β-(InₓGa₁₋ₓ)₂O₃ (x = 0.25)–β-Ga₂O₃ heterointerface, coherently strained to (010)-oriented β-Al₀.₂₅In₀.₂₅Ga₁.₅O₃ / an ML model of a dielectric-dependent hybrid + SOC (remark: this method failed a lab check) / band offset CBM(β-Ga₂O₃) − CBM(β-In₀.₅Ga₁.₅O₃) 0.43 eV
BaHfₓGe₁₋ₓO₃ (x = 0.5)–BaSnₓTi₁₋ₓO₃ (x = 0.5) heterointerface, coherently strained to (001)-oriented KNbO₃ / an ML model of a dielectric-dependent hybrid + SOC (remark: this method failed a lab check) / band offset CBM(BaSn₀.₅Ti₀.₅O₃) − CBM(BaHf₀.₅Ge₀.₅O₃) -1.29 eV
β-Al₁.₂₅Y₀.₂₅Sc₀.₅O₃–β-AlₓIn₁₋ₓGaO₃ (x = 0.75) heterointerface, coherently strained to (010)-oriented β-Al₀.₅In₀.₂₅Ga₁.₂₅O₃ / an ML model of a dielectric-dependent hybrid + SOC (remark: this method failed a lab check) / band offset CBM(β-Al₀.₇₅In₀.₂₅GaO₃) − CBM(β-Al₁.₂₅Y₀.₂₅Sc₀.₅O₃) -1.32 eV
β-Al0.5In0.25Ga1.25O3/β-AlIn0.5Ga0.5O3 on β-Al0.5In0.5GaO3(010) / an ML model of a dielectric-dependent hybrid + SOC (remark: this method failed a lab check) / band offset CBM(β-AlIn₀.₅Ga₀.₅O₃) − CBM(β-Al₀.₅In₀.₂₅Ga₁.₂₅O₃) -0.11 eV
PbSnO₃–LaₓY₁₋ₓScO₃ (x = 0.5) heterointerface, coherently strained to (001)-oriented LaScO₃ / an ML model of a dielectric-dependent hybrid + SOC (remark: this method failed a lab check) / band offset CBM(La₀.₅Y₀.₅ScO₃) − CBM(PbSnO₃) 2.61 eV
YScO₃–CaTiO₃ heterointerface, coherently strained to (001)-oriented SrSnO₃ / an ML model of a dielectric-dependent hybrid + SOC (remark: this method failed a lab check) / band offset CBM(CaTiO₃) − CBM(YScO₃) -2.71 eV
KNbO₃–PbSnO₃ heterointerface, coherently strained to (001)-oriented Ba₀.₅Sr₀.₅Zr₀.₇₅Sn₀.₂₅O₃ / an ML model of a dielectric-dependent hybrid + SOC (remark: this method failed a lab check) / band offset CBM(PbSnO₃) − CBM(KNbO₃) 0.51 eV
PbSnO3/Ba0.5Pb0.5ZrO3 on BaHf0.25Ge0.75O3(001) / an ML model of a dielectric-dependent hybrid + SOC (remark: this method failed a lab check) / band offset CBM(Ba₀.₅Pb₀.₅ZrO₃) − CBM(PbSnO₃) 1.17 eV